{"formula": "Zn2GaPS2", "sg": "Cmc21", "case": "Zn migration by the vacancy mechanism, charge: 2, path: the easiest", "xc": "ML-HSE06 on a learned potential's paths", "activation energy for migration [eV]": 1.09}
{"formula": "ordered In0.75Al0.25P", "sg": "P-43m, no. 215", "case": "Al hopping between interstitial positions, ion charge: 3, path: the easiest", "xc": "ML-HSE06 on a learned potential's paths", "activation energy for migration [eV]": 1.61}
{"formula": "TiO2", "sg": "P42/mnm", "case": "O migration by the vacancy mechanism, charge: -2, path: the easiest", "xc": "ML-r2SCAN on a learned potential's paths", "activation energy for migration [eV]": 1.07}
{"formula": "Ba2PbO4", "sg": "I4/mmm, no. 139", "case": "Ba vacancy diffusion, ion charge: 2, path: the easiest", "xc": "ML-r2SCAN on a learned potential's paths", "activation energy for migration [eV]": 1.39}
{"formula": "Sc6RhTe2", "sg": "P-62m, no. 189", "case": "Te vacancy diffusion, path: the easiest", "xc": "ML-r2SCAN on a learned potential's paths", "activation energy for migration [eV]": 1.73}
{"formula": "Mn4Se3", "sg": "C2/c, no. 15", "case": "Se hopping between interstitial positions, path: the easiest", "xc": "ML-r2SCAN+rVV10 on a learned potential's paths", "activation energy for migration [eV]": 0.49}
{"formula": "Ba3GaGe2", "sg": "Pnma, no. 62", "case": "Ba vacancy diffusion, path: the easiest", "xc": "ML-r2SCAN on a learned potential's paths", "activation energy for migration [eV]": 0.60}
{"formula": "Lu3Si2SbO11", "sg": "P2/c, no. 13", "case": "Lu vacancy diffusion, ion charge: 3, path: the easiest", "xc": "ML-HSE06 on a learned potential's paths", "activation energy for migration [eV]": 2.21}
{"formula": "LaSe", "sg": "Fm-3m, no. 225", "case": "Se hopping between interstitial positions, path: the easiest", "xc": "ML-r2SCAN on a learned potential's paths", "activation energy for migration [eV]": 0.44}
{"formula": "BaTiN2", "sg": "P2_1/c, no. 14", "case": "N vacancy diffusion, ion charge: -3, path: the easiest", "xc": "ML-r2SCAN on a learned potential's paths", "activation energy for migration [eV]": 1.33}
{"formula": "Al2Se2S", "sg": "Cc, no. 9", "case": "Se hopping between interstitial positions, ion charge: 1, path: the easiest", "xc": "ML-HSE06 on a learned potential's paths", "activation energy for migration [eV]": 0.45}
{"formula": "Fe5Si", "sg": "P4/mmm, no. 123", "case": "Si hopping between interstitial positions, path: the easiest", "xc": "ML-r2SCAN on a learned potential's paths", "activation energy for migration [eV]": 0.76}
{"formula": "FeRu7", "sg": "P-6m2, no. 187", "case": "Ru vacancy diffusion, path: the easiest", "xc": "ML-r2SCAN on a learned potential's paths", "activation energy for migration [eV]": 1.99}
{"formula": "Ag2HgSnS4", "sg": "Pmn2_1, no. 31", "case": "Ag hopping between interstitial positions, path: the easiest", "xc": "ML-r2SCAN+rVV10 on a learned potential's paths", "activation energy for migration [eV]": 0.16}
{"formula": "Pm3Sc2SnTe2", "sg": "Immm, no. 71", "case": "Te vacancy diffusion, path: the easiest", "xc": "ML-r2SCAN+rVV10 on a learned potential's paths", "activation energy for migration [eV]": 2.06}
{"formula": "Si3Bi2Sb6", "sg": "R-3m, no. 166", "case": "Sb vacancy diffusion, path: the easiest", "xc": "ML-r2SCAN+rVV10 on a learned potential's paths", "activation energy for migration [eV]": 0.83}
{"formula": "TiMo2AlN2", "sg": "P6_3/mmc, no. 194", "case": "Al hopping between interstitial positions, path: the easiest", "xc": "ML-r2SCAN on a learned potential's paths", "activation energy for migration [eV]": 0.37}
{"formula": "Li2EuGeS4", "sg": "I-42m, no. 121", "case": "Li vacancy diffusion, ion charge: 2, path: the easiest", "xc": "ML-r2SCAN+rVV10 on a learned potential's paths", "activation energy for migration [eV]": 0.73}
{"formula": "Pd2BaTe2", "sg": "P6_3/mmc, no. 194", "case": "Pd vacancy diffusion, path: the easiest", "xc": "ML-r2SCAN+rVV10 on a learned potential's paths", "activation energy for migration [eV]": 0.81}
{"formula": "Ta6RhIr", "sg": "Pm-3, no. 200", "case": "Ta vacancy diffusion, path: the easiest", "xc": "ML-r2SCAN on a learned potential's paths", "activation energy for migration [eV]": 1.26}
{"formula": "BiAsS3", "sg": "P2/m, no. 10", "case": "Bi vacancy diffusion, ion charge: 3, path: the easiest", "xc": "ML-r2SCAN+rVV10 on a learned potential's paths", "activation energy for migration [eV]": 1.13}
{"formula": "AlMn3", "sg": "Pm-3m", "case": "Mn migration by the vacancy mechanism, path: the easiest", "xc": "ML-r2SCAN on a learned potential's paths", "activation energy for migration [eV]": 0.81}
{"formula": "Sr7Pd4O15", "sg": "Pc, no. 7", "case": "Pd hopping between interstitial positions, ion charge: 2, path: the easiest", "xc": "ML-r2SCAN+rVV10 on a learned potential's paths", "activation energy for migration [eV]": 0.90}
{"formula": "La4CBiTe", "sg": "Cmcm, no. 63", "case": "La vacancy diffusion, path: the easiest", "xc": "ML-r2SCAN on a learned potential's paths", "activation energy for migration [eV]": 0.99}
{"formula": "Ni5Al6O14", "sg": "Pmma, no. 51", "case": "O hopping between interstitial positions, ion charge: 2, path: the easiest", "xc": "ML-HSE06 on a learned potential's paths", "activation energy for migration [eV]": 0.95}
{"formula": "La3AsO3", "sg": "R-3", "case": "La migration by the vacancy mechanism, charge: 3, path: the easiest", "xc": "ML-HSE06 on a learned potential's paths", "activation energy for migration [eV]": 1.70}
{"formula": "CSb7", "sg": "C2/m, no. 12", "case": "Sb hopping between interstitial positions, path: the easiest", "xc": "ML-r2SCAN on a learned potential's paths", "activation energy for migration [eV]": 0.29}
{"formula": "NaTaNb12O33", "sg": "Pmmm, no. 47", "case": "Nb vacancy diffusion, ion charge: -1, path: the easiest", "xc": "ML-HSE06 on a learned potential's paths", "activation energy for migration [eV]": 2.27}
{"formula": "EuAg3", "sg": "Pm-3m, no. 221", "case": "Ag hopping between interstitial positions, path: the easiest", "xc": "ML-r2SCAN on a learned potential's paths", "activation energy for migration [eV]": 0.03}
{"formula": "YLuO3", "sg": "Pnma", "case": "O migration by the vacancy mechanism, charge: -2, path: the easiest", "xc": "ML-r2SCAN on a learned potential's paths", "activation energy for migration [eV]": 0.45}
{"formula": "Ca2Sn", "sg": "Fm-3m", "case": "Ca migration by the interstitial mechanism, charge: 2, path: the easiest", "xc": "ML-r2SCAN on a learned potential's paths", "activation energy for migration [eV]": 0.61}
{"formula": "Ba3V2S8", "sg": "C2/c, no. 15", "case": "vanadium hopping between interstitial positions, ion charge: 2, path: the easiest", "xc": "ML-HSE06 on a learned potential's paths", "activation energy for migration [eV]": 0.93}